Estimates, from a fitted model

Columns: ML-estimated Young's modulus [GPa]; ML-estimated bulk modulus [GPa]
Ge2 O9 Ti1 Y2 = 172 147
B1 Ni2 Sb1 = 146 154
SnBi0.05As0.95 = 84 61
Eu1 Hf1 Ta1 (Im-3m) = 72 61
Ir4 Lu3 Si4 = 235 189
Mn2SnNi2 = 131 104
Cu1 Li1 Nb1 O4 = 146 111
B2 Cu2 N8 Pr3 Zr6 = 263 174
Hf1 Rh1 Sb1 = 179 146
Al2 Co3 Si3 = 242 172
Al3 Cd4 Eu1 O10 = 147 149
Al3 Ga4 Nb3 = 238 132
TiB0.37N0.63 = 428 247
Ni4Sb5.14Sn6.86 = 105 85
Fm-3m MnCoAl = 220 133
Er2 Ge2 La1 Nb1 O11 = 147 129
Ta0.54Fe0.3Al0.112In0.048 = 242 213
Ni0.84Cu0.16 = 203 176
Ga0.2Fe0.8 = 173 143
As3 Sr2 V1 = 63 48.5
Fm-3m Ni0.99Sn0.01 = 215 186
N3 Nb3 S2 Ti2 = 282 196
Ga6 P1 = 90 59
Mg0.05Zr0.95H = 123 106
Mg2.96Zn0.04Bi0.49Sb1.5Se0.01 = 38.5 42.0
Mg1 Ni1 O2 = 268 170
Eu2 Pd17 = 128 155
Cd3 P4 = 74 64
Br2 Hg3 O8 = 34.3 36.0
MoC = 546 351
Mg3V0.96P0.04O12H16 = 66 42.3
K2Al2Se7 = 22.1 16.9